Crystal & Symmetry & Method & Lowest plasmon frequency [eV] \\
\hline
cubic IrAuCuSn & F-43m, cubic & ML-r2SCAN & 15.2 \\
monoclinic NbIr3Ga2 & C2/m, monoclinic & ML-r2SCAN & 19.7 \\
monoclinic La6Mn2Al11Ga6Ni6 & C2/m, monoclinic & ML-r2SCAN & 14.1 \\
Al7V8GaIr16 & Cmc21 & ML-r2SCAN & 20.1 \\
NdZnTl & P63/mmc & ML-r2SCAN & 12.0 \\
monoclinic Ni4CuAl2 & P21/m, monoclinic & ML-r2SCAN & 17.0 \\
orthorhombic Ba2ReSi3 & Fmmm, orthorhombic & ML-r2SCAN & 11.9 \\
trigonal VTa4O & P-3m1, trigonal & ML-r2SCAN & 21.3 \\